# Learned estimates of DFT results for known or invented materials (not first-principles results)

We ran an ML model of an optimally tuned hybrid with spin-orbit coupling on InClF2 (No. 12) and found that its predicted band gap is 6.80 eV.
We ran ML-HSE06 on MnPdP2 (Pmc21) and found that its predicted band gap is 0.00 eV.
We ran ML-HSEsol on Li2CuSnGeTe3Se (No. 160) and found that its predicted band gap is 0.00 eV.
We ran ML-r2SCAN+rVV10 on Ta5W2 (01-18) (No. 166) and found that its electron work function is 4.82 eV.
When amorphous Si0.78Ta0.22O1.509N0.401 is calculated with ML-HSE06 (remark: a learned potential made the glass), the predicted bandgap energy with band tails included is 3.55 eV.
We ran ML-r2SCAN on the (100) surface of TaMnSi (Pnma) and found that its electron work function is 4.02 eV.
When calcium orthostannate (No. 55) is calculated with ML-r2SCAN, the bulk modulus K is 131 GPa.
When amorphous C77B23 at 2.236 g/cm³ is calculated with ML-r2SCAN (remark: a learned potential made the glass), the ε_s is 13.1.
When MgAuF6 (No. 15) is calculated with ML-r2SCAN+U, the CBM effective mass is 9.9 m_e.
When V3Sb(110) on hexagonal CdS(11-20) is calculated with ML-r2SCAN+rVV10 (remark: this method failed a lab check), the work of separation per unit area is 3.00 J/m^2.
When SrSc9Cu7Sb14S39 (No. 19) (at 300 kelvin) is calculated with ML-r2SCAN+rVV10, the phonon thermal conductivity of the isotopically pure crystal is 0.85 W/m-K.
When cesium dichloroiodide (110) (No. 62) is calculated with ML-r2SCAN+rVV10, the E_surf is 0.20 J/m^2.
When rubidium diffusing interstitially in RbCa2IO6 (No. 58) (ion charge: 2, path: the easiest) is calculated with ML-HSE06 on a learned potential's paths, the migration energy is 0.30 eV.
We ran ML-r2SCAN on calcium hexafluorotitanate (No. 166) and found that its optical dielectric constant calculated with r2SCAN is 2.24.
When amorphous arsenic-selenium (9 at.% As and 91 at.% Se) is calculated with ML-r2SCAN+D3 (remark: a learned potential made the glass), the formation energy E_f is 0.07 eV atom⁻¹.
We ran ML-HSE06 on SrScZrN3 (No. 107) and found that its predicted band gap is 1.58 eV.
We ran ML-r2SCAN on a dilute Zr solute in Al (Im-3m) and found that its E_sol relative to the pure solute element is -1.20 eV.
When Na2PdAu2 (No. 71) is calculated with ML-r2SCAN, the room-temperature resistivity is 9.2 μΩ-cm.
We ran ML-r2SCAN+rVV10 on Vac_S× in Lu2SnS4 (No. 92) (μ_S at the S-rich limit) and found that its formation energy is 3.67 eV.
When amorphous germanium-arsenic-selenium (35 at.% Ge, 32 at.% As and 33 at.% Se) is calculated with ML-r2SCAN with HSE06's shift (remark: a learned potential made the glass; this method failed a lab check), the predicted Tauc band gap is 0.83 eV.
We ran ML-r2SCAN on YZn4Ga3 (No. 123) and found that its room-temperature resistivity is 15.4 μΩ-cm.
When vanadium in titanium at 900 K is calculated with ML-r2SCAN, the grain-boundary segregation free energy ΔG_seg is -0.24 eV.
We ran ML-r2SCAN with HSE06 band edges on La_Ag in AgZn2GaSe4 (No. 121) (remark: further charges may be stable) and found that its ε(0/1+) − E_v is 1.76 eV.
When ReBrCl3 (001) (No. 12) is calculated with ML-r2SCAN+rVV10, the ionisation energy is 6.54 eV.